Ni<sub>2</sub>YMgSi<sub>2</sub> [P4mm] by ML-DFT-r2SCAN => elastic constant (C33) 166 GPa